Estimates, from a fitted model

For each compound: ML-estimated bandgap [eV]; ML-estimated bulk modulus [gigapascals]; ML-estimated Debye temperature Θ_D [K]; ML-estimated thermal conductivity k [W/(m K)]; ML-estimated electronic permittivity
Ba2LaAsO6: 4.6, 118, 380, 2.15, 3.91
Si0.4Sn0.6O2: 4.7, 207, 633, 26.5, 3.47
Ir0.1Ru0.9Se1.9: 0.78, 154, 379, 7.2, 16.0
Cs3NaLaTaCl12: 4.4, 14.9, 149, 0.443, 2.81
Rb2SnBi2SO4: 2.3, 41.3, 206, 1.04, 4.73
TiP2Se6: 1.2, 15.0, 150, 1.63, 7.7
Rb2LaAg5GeSe7: 1.6, 32.2, 170, 0.223, 6.3
I-42d AgIn0.99Ga0.01Te2: 1.0, 34.9, 157, 1.72, 8.7
MgGa5Ag3Se4S6: 2.4, 55, 238, 0.70, 5.8
RbBaAuSe2: 2.4, 22.0, 135, 0.64, 4.80
Rb2PtN2: 1.2, 32.8, 183, 2.38, 5.4
GdYMo2S9: 1.5, 49.7, 265, 1.70, 7.6
Cr0.9Bi0.1TeSe4: 0.70, 31.7, 187, 1.06, 12.9
CsIWO6: 3.7, 38.3, 215, 0.95, 3.83
Ba2Na3As11Se20: 1.6, 22.7, 178, 0.54, 8.7
KLuTe1.95Se0.05: 2.4, 31.3, 183, 1.81, 6.1
RbPPdO5: 1.8, 47.7, 324, 3.16, 3.64
KSmZnO3: 4.1, 93, 371, 2.53, 3.55
Sr2CaMo0.85S0.15O6: 2.7, 117, 438, 2.24, 4.01
BaGa2SiSe6: 2.8, 39.5, 220, 0.65, 6.1
Rb3CoAs6C6: 2.0, 19.1, 178, 1.98, 4.79
Mg2MnZn5Ge2O10: 3.3, 107, 399, 3.57, 3.59
Pr8P2O15: 4.3, 125, 371, 1.78, 4.02
Li0.95Zn0.05Ga0.02Ge1.98N3: 3.8, 139, 634, 18.5, 4.54